Machine-learning estimates for known or invented materials.

With ML-r2SCAN with HSE06 band edges, we obtain for PtZn on c-BN(001) (remark: this method failed a lab check) an electron barrier of 3.39 eV. Calculations on the ScIn3/3C-SiC(001) interface with ML-r2SCAN with HSE06 band edges (remark: this method failed a lab check) yield an electron barrier of 0.27 eV. With ML-r2SCAN with HSE06 band edges, we obtain for the Ca5Si3/β-Ga2O3(001) interface (remark: this method failed a lab check) an electron barrier of 0.01 eV. Calculations on the Y5Si3/c-BN(001) interface with ML-r2SCAN with HSE06 band edges (remark: this method failed a lab check) yield an electron barrier of 3.28 eV.